- Cd2NZr3 in P4132, #213: ML-HSE estimated energy gap 0.00 eV
- P4SnSr3 in Pnma, #62: ML-r²SCAN+rVV10 electron effective mass m* 0.63 m₀